ML estimates:

With ML-r2SCAN+rVV10, we obtain for Ca3In8Te2Se13 in P1 a hole effective mass mp* of 1.85 m0.

With ML-DFT (r2SCAN), we obtain for Rb2PtTeO5 in P21/m, no. 11 a hole effective mass mp* of 5.7 m0.